Cr3W on a-Al2O3 was studied in ML-r2SCAN (remark: a learned potential made the glass; this method failed a lab check), where its effective work function equals 4.06 eV.

Within ML-r2SCAN, a dilute P solute in W (space group Im-3m) is found to have a heat of solution from its element of 1.39 eV.

AlAs/In0.25Al0.75As on InP(001) was studied in ML-HSE06 with spin–orbit coupling (remark: this method failed a lab check), where its hole barrier from the first layer into the second equals -0.06 eV.

Within ML-HSE06 with spin-orbit coupling where it matters, averaged at 300 K, over all directions, BaSn3Ge7Se8S3 (space group R3m, rhombohedral) is found to have a mean hole mass in HSE06 of 0.38 mₑ.

Within ML-r²SCAN and r²SCAN+rVV10, CdAg2SiSe4 (space group P-1) is found to have an electronic permittivity of 6.95.

Within ML-r²SCAN+U, Ni3GeO5 (space group P21, monoclinic) (remark: without LO-TO splitting) is found to have a top optical phonon of 740 cm-1.

Within ML-r2SCAN, CrPb on amorphous HfSiO4 with 7 O/nm² between them (remark: a learned potential made the glass; this method failed a lab check) is found to have an effective work function of 4.84 eV.

Within ML-r²SCAN with HSE06 band edges, Na on As's site in NaSn2As3 (space group Cmc21) (in the growth that favours it most) (remark: further charges may be stable) is found to have a formation energy with Fermi level in mid gap of 1.43 eV.